Output of a DFT surrogate for possibly hypothetical materials (not first-principles results)

At the ML model of a dielectric-dependent hybrid+SOC level, PbHf0.5Sn0.5O3/BaHf0.25Sn0.75O3 (substrate: BaSn0.5Ge0.5O3(001)) (remark: this method failed a lab check) shows a valence band offset (PbHf0.5Sn0.5O3 relative to BaHf0.25Sn0.75O3) of 1.23 eV. At the ML model of a dielectric-dependent hybrid+SOC level, β-In0.5Ga1.5O3/β-AlIn0.5Ga0.5O3 (substrate: β-Ga2O3(010)) (remark: this method failed a lab check) shows a valence band offset (β-In0.5Ga1.5O3 relative to β-AlIn0.5Ga0.5O3) of 0.09 eV. At the ML model of a dielectric-dependent hybrid+SOC level, BiLuO3/Sr0.5Pb0.5SnO3 on Ba0.5Pb0.5HfO3(001) (remark: this method failed a lab check) shows a valence band offset (BiLuO3 relative to Sr0.5Pb0.5SnO3) of 0.62 eV. At the ML model of a dielectric-dependent hybrid+SOC level, β-In0.5Ga1.5O3/β-Al0.25Ga1.75O3 (substrate: β-In0.5Ga1.5O3(001)) (remark: this method failed a lab check) shows a valence band offset (β-In0.5Ga1.5O3 relative to β-Al0.25Ga1.75O3) of -0.02 eV. According to an ML model of a dielectric-dependent hybrid+SOC, β-Ga2O3/β-Al1.25Ga0.75O3 (substrate: β-Al1.5In0.5O3(−201)) (remark: this method failed a lab check) has a valence band offset (β-Ga2O3 relative to β-Al1.25Ga0.75O3) of 0.27 eV. At the ML model of a dielectric-dependent hybrid+SOC level, β-Al0.75Ga1.25O3/β-Al0.75In0.5Ga0.75O3 (substrate: β-Ga2O3(001)) (remark: this method failed a lab check) shows a valence band offset (β-Al0.75Ga1.25O3 relative to β-Al0.75In0.5Ga0.75O3) of -0.18 eV. According to an ML model of a dielectric-dependent hybrid+SOC, NaTa0.25Nb0.75O3/SrGeO3 on SrTiO3(001) (remark: this method failed a lab check) has a valence band offset (NaTa0.25Nb0.75O3 relative to SrGeO3) of -0.29 eV. According to an ML model of a dielectric-dependent hybrid+SOC, PbSnO3/PbZrO3 (substrate: Sr0.5Pb0.5Zr0.25Hf0.75O3(001)) (remark: this method failed a lab check) has a valence band offset (PbSnO3 relative to PbZrO3) of -0.31 eV.